crystal, functional, remark, Schottky barrier Φ_n [eV]
tetragonal Pt3Ge(112) deposited on tetragonal Pb2ZrTiO6(100) [perovskite (110)], ML-r2SCAN+rVV10 with HSE06 band edges, this method failed a lab check, 1.5
hexagonal NbSe2(0001) deposited on tetragonal AgInS2(101), ML-r2SCAN+rVV10 with HSE06 band edges, this method failed a lab check, 0.8
monoclinic CuAl(11-2) deposited on cubic MgS(100), ML-r2SCAN+rVV10 with HSE06 band edges, this method failed a lab check, 1.2
hexagonal Mg(0001) deposited on orthorhombic KAs(001), ML-r2SCAN+rVV10 with HSE06 band edges, this method failed a lab check, 1.0
orthorhombic Cu3Sn(021) deposited on orthorhombic ZnGeN2(010), ML-r2SCAN+rVV10 with HSE06 band edges, this method failed a lab check, 1.3
hexagonal LaZn5(10-10) deposited on zinc-blende ZnTe(110), ML-r2SCAN+rVV10 with HSE06 band edges, this method failed a lab check, 1.0
C15 MgCu2(110) deposited on monoclinic Rb2PaF7(11-1), ML-r2SCAN+rVV10 with HSE06 band edges, this method failed a lab check, 0.5
AlB2-type YSi2(10-10) deposited on orthorhombic Ag2SeO4(011), ML-r2SCAN+rVV10 with HSE06 band edges, this method failed a lab check, 0.2
P42/mnm TaO2(100) on F-43m AgI(110), ML-r2SCAN+rVV10 with HSE06 band edges, this method failed a lab check, 0.6
tetragonal CuAu(101) deposited on rhombohedral GeSb2Te4(0001), ML-r2SCAN+rVV10 with HSE06 band edges, this method failed a lab check, -0.1
cubic VN(100) deposited on monoclinic Te2O5(001), ML-r2SCAN+rVV10 with HSE06 band edges, this method failed a lab check, 0.5
monoclinic Pd5B2(11-1) deposited on tetragonal ZrO2(101), ML-r2SCAN+rVV10 with HSE06 band edges, this method failed a lab check, 1.8
rock-salt PaAs(100) deposited on cubic PbTiO3(100), ML-r2SCAN+rVV10 with HSE06 band edges, this method failed a lab check, 0.1
Fm-3m NiSi2(111) on R-3c GaF3(0001), ML-r2SCAN+rVV10 with HSE06 band edges, this method failed a lab check, 1.7
Pm-3m NiAl(110) on Fm-3m RbH(100), ML-r2SCAN+rVV10 with HSE06 band edges, this method failed a lab check, 1.5
hexagonal Zr(0001) deposited on tetragonal AgInS2(103), ML-r2SCAN+rVV10 with HSE06 band edges, this method failed a lab check, 0.1